{"formula": "(001)-oriented CrPO4 surface", "sg": "Cmcm", "case": "from the bulk band edges", "xc": "ML-r2SCAN+U", "ionization potential [eV]": 6.06}
{"formula": "(01-12)-oriented Sr5As2S2 surface", "sg": "R-3m", "case": "from the bulk band edges", "xc": "ML-r2SCAN+rVV10", "ionization potential [eV]": 3.32}
{"formula": "BaCoMn2O6", "sg": "C2/c", "case": "(110) surface, from the bulk band edges", "xc": "ML-HSE06", "ionization potential [eV]": 5.70}
{"formula": "(001)-oriented NaGaH4 surface", "sg": "Cmcm", "case": "from the bulk band edges", "xc": "ML-HSE06", "ionization potential [eV]": 7.43}
{"formula": "PbSeO4", "sg": "C2/c", "case": "(021) surface, from the bulk band edges", "xc": "ML-r2SCAN", "ionization potential [eV]": 7.06}
{"formula": "(11-1)-oriented ZnAlF5 surface", "sg": "C2/c", "case": "from the bulk band edges", "xc": "ML-HSE06", "ionization potential [eV]": 10.87}
{"formula": "(110)-oriented ZnMnO3 surface", "sg": "Pm-3m", "case": "from the bulk band edges", "xc": "ML-HSE06", "ionization potential [eV]": 7.75}
{"formula": "Sc2Ag2SnPt2O10", "sg": "C2221", "case": "(011) surface, from the bulk band edges", "xc": "ML-HSE06", "ionization potential [eV]": 6.44}